# Output of a DFT surrogate for real and hypothetical materials (not calculations)

[ML-r2SCAN] hexagonal CuCr2La6C4N2 (P-6m2), neutral missing lanthanum atom, lanthanum chemical potential at its upper limit: ΔEf = 2.26 eV